Estimates for ideal, clean interfaces

Q: What does ML-r2SCAN+rVV10 give for the HoAs (100) [Fm-3m]/Si3Ge (112) [P-4m2] [diamond structure (110)] interface (remark: this method failed a lab check: work of separation)?
A: The W_sep is 1.3 J m⁻².

Task: estimate the ML-r2SCAN+rVV10 result for the Co2AlSi2 (0001) [P-3m1]/Bi2Te3 (0001) [R-3m] interface (remark: this method failed a lab check: work of separation).
Answer: W_sep 0.4 J m⁻²

Q: What does ML-r2SCAN+rVV10 give for the MoP (10-11) [P-6m2]/CaSe (100) [Fm-3m] interface (remark: this method failed a lab check: work of separation)?
A: The W_sep is 1.5 J m⁻².

Task: estimate the ML-r2SCAN+rVV10 result for the Ni3P (100) [I-4]/NdSb (100) [Fm-3m] interface.
Answer: W_sep 2.3 J m⁻²